According to ML-r2SCAN+rVV10, non-crystalline (Ga$_{2}$O$_{3}$)$_{0.29}$(ZrO$_{2}$)$_{0.568}$(WO$_{3}$)$_{0.142}$ (remark: a learned potential made the glass) has a Young modulus of 106 GPa.